HgZn2Br6 (C2/c), (101) surface | ML-r²SCAN | E_vac − E_VBM: 7.06 eV
Li2La6Sb2N3F21 (R3), (11-20) surface | ML-r²SCAN | E_vac − E_VBM: 6.06 eV
KAuSiS4 (P42/mnm), (210) surface | ML-r²SCAN | E_vac − E_VBM: 5.64 eV
Rb4In2S5 (P21/c), (10-2) surface | ML-r²SCAN | E_vac − E_VBM: 4.10 eV
Ge3Se7 (Cc), (010) surface | ML-r2SCAN+rVV10 | E_vac − E_VBM: 5.66 eV
ZnHgF3 (Pc), (010) surface | ML-r²SCAN | E_vac − E_VBM: 7.16 eV
LiMg4Si7N (P4/m), (130) surface | ML-r²SCAN | E_vac − E_VBM: 3.83 eV
BaSe (barium selenide) (Fm-3m), (100) surface | ML-r2SCAN+rVV10 | E_vac − E_VBM: 4.48 eV
In4SbP3 (P2), (103) surface | ML-r2SCAN+rVV10 | E_vac − E_VBM: 5.15 eV
SiO2 (Imma), (110) surface | ML-r²SCAN | E_vac − E_VBM: 8.10 eV
Li5Zn2N3 (R-3m), (20-25) surface | ML-r²SCAN | E_vac − E_VBM: 2.97 eV
K3YBi2O6 (Fdd2), (012) surface | ML-r²SCAN | E_vac − E_VBM: 3.79 eV
RbNa2SbO4 (I-42m), (105) surface | ML-r²SCAN | E_vac − E_VBM: 4.57 eV
Ba3CrNb32O56 (Pm), (010) surface | ML-r²SCAN | E_vac − E_VBM: 4.38 eV
SrSnN2 (I-42d), (110) surface | ML-r2SCAN+rVV10 | E_vac − E_VBM: 3.91 eV
Gd3BeAlB2O10 (P21), (100) surface | ML-r²SCAN | E_vac − E_VBM: 5.78 eV
BaPoO3 (Imma), (103) surface | ML-r²SCAN | E_vac − E_VBM: 4.63 eV
TaOCl2F (Pnma), (100) surface | ML-r2SCAN+rVV10 | E_vac − E_VBM: 8.45 eV
SrF2 (strontium fluoride) (Pnma), (011) surface | ML-r2SCAN+rVV10 | E_vac − E_VBM: 8.06 eV
SrSbO2Cl (Cmcm), (010) surface | ML-r2SCAN+rVV10 | E_vac − E_VBM: 6.05 eV
AgSbWO6 (P-1), (1-11) surface | ML-r²SCAN | E_vac − E_VBM: 6.72 eV
KCr3Si2O9 (P63/mmc), (10-10) surface | ML-r²SCAN | E_vac − E_VBM: 4.47 eV
SrScRhS4 (P21/m), (011) surface | ML-r²SCAN | E_vac − E_VBM: 4.97 eV
NaMgF4 (I4/mcm), (100) surface | ML-r²SCAN | E_vac − E_VBM: 9.05 eV